Machine-learning estimates for real and hypothetical materials.

When a RuB2 contact on diamond(110) is calculated with ML-r2SCAN with HSE06 band edges (remark: this method failed a lab check), the n-type barrier height is 4.54 eV.